Estimates, from a fitted model

# ML-estimated highest optical mode frequency [cm⁻¹]; ML-estimated melting point [K]; ML-estimated polycrystalline bulk modulus [GPa]; ML-estimated volume per atom [Å³]; ML-estimated formation enthalpy [eV/atom]
AuSbSe: 200, 850, 38.1, 25, -0.14
Cs2Na2I7O2F7: 650, 550, 16.3, 26, -1.52
Ba2SrMoO6: 800, 2200, 106, 15.6, -2.85
Ca3Li2GaS8: 480, 1100, 46.0, 21, -1.53
RbV2Ga2H5O11: 2400, 880, 44.6, 11.4, -1.87
TmO: 350, 2800, 152, 13.5, -3.13
La4HoGa3O12: 710, 2100, 143, 14.1, -3.27
AlBr2: 470, 500, 9.7, 33, -1.21
Ce3Bi0.15In0.85N0.91O0.05: 350, 1700, 71, 26, -1.03
BaZr3S4O19: 1300, 1300, 42.0, 14.8, -2.49
Cu1.94Co0.06O: 610, 1500, 115, 12.8, -0.61
Ca11Sn3N8: 590, 1500, 69, 18.9, -0.95
ZrMg0.8Zn0.2P: 370, 1800, 98, 18.2, -1.00
Zn3S4: 390, 1200, 66, 19.3, -0.79
BaZrSe3: 260, 1700, 61, 28, -1.89
K6Li4HgAs2P2: 480, 970, 22.4, 28, -0.59
NbIrSe4: 300, 1500, 52, 21, -0.67
Ce5Si3: 280, 1600, 51, 27, -0.72
Na2CoOsO4F: 780, 1200, 87, 11.9, -1.72
Ca2ZnWO6: 830, 1900, 146, 11.7, -2.72
RbLiC2SeN2: 2000, 540, 13.0, 21, -0.33
BaSc4Si5O17: 1100, 1800, 130, 12.1, -3.51
AgRh2F7: 570, 960, 70, 12.8, -1.64
Ba0.85Ca0.15SeO4 (Pnma): 940, 1200, 49.6, 15.5, -1.96